# Learned estimates of DFT results for real and hypothetical materials (not simulated directly)

Compound  Symmetry  System  Theory  Remark  Transition level above valence band (0/-1) [eV]
HfMgN$_2$  I4$_1$/amd, no. 141  Sn$_{Hf}$ defect  ML-HSE06  further charges may be stable  2.18
tetragonal CdCuLiS<sub>4</sub>Si  I-4  Li vacancy (VLi)  ML-r2SCAN with HSE06 band edges  further charges may be stable  0.39
ZrGdO4  Pbam  Gd antisite on the Zr site  ML-HSE06  further charges may be stable  0.48
P$_8$H$_{12}$Br$_2$O$_4$  P2$_1$/c, no. 14  N$_{O}$ defect  ML-HSE06  further charges may be stable  1.89